compound; space group; system; functional; remark; result
Ru; P63/mmc; dilute Ti solute; ML-r²SCAN; -; solution energy referenced to the solute's elemental chemical potential -1.1 eV
PdScI6; No. 12; -; ML-r2SCAN+rVV10; -; CBM effective mass 1.0 m₀
face-centered tetragonal indium; -; dilute Y solute; ML-r²SCAN; -; solution energy referenced to the solute's elemental chemical potential -1.5 eV
Er4Sn3Pd4Pt; I41/amd; -; ML-PBEsol; -; bulk modulus B0 113 GPa
Ca2SnO4 (calcium orthostannate); No. 91; (001) slab; ML-r²SCAN; -; ionization potential (IP) 5.0 eV
TiMnNiTe2C2; No. 11; (101) slab; ML-r²SCAN; -; ΔE_CO* (r2SCAN) -0.9 eV
NdAgOS; P4/nmm; -; ML-r²SCAN; -; CBM effective mass 0.3 m₀
Fe78Zr7Si15 metallic glass (at.%); -; -; ML-r²SCAN; "a learned potential made the glass; the modulus is about 15% above a fully relaxed glass's"; tensile modulus 145 GPa
CaBiCrO5; Pbca; (010) surface; ML-r2SCAN+rVV10; -; surface formation energy 0.7 J m⁻²
CoSn/a-ZrO2 interface; -; -; ML-r²SCAN; "a learned potential made the glass; this method failed a lab check"; gate electrode EWF 4.3 eV
CuInPdS4; No. 74; In vacancy, in the growth that favours it most; ML-r2SCAN with HSE06 band edges; further charges may be stable; defect formation enthalpy with the Fermi energy at midgap 2.3 eV
Y5Ni2Zn; No. 140; (112) slab; ML-RPBE; -; ΔE_C (RPBE) 1.4 eV